Machine-learning estimates, not calculations

SrCuAs(10-10) on a praseodymium oxytelluride (103) substrate | ML-r2SCAN+rVV10 | work of separation 0.9 J/m^2